# A fitted model's guesses for known or invented materials (not calculations)

## ordered Mg0.5Cd0.5CuO2 (I-42m, tetragonal)
ML-DFT-r2SCAN results
vibrational free energy (100 K): 57.4 meV/atom

## Rb2SiAs2 (Ibam, orthorhombic)
ML-r²SCAN+rVV10 results
vibrational free energy (100 K): 19.3 meV/atom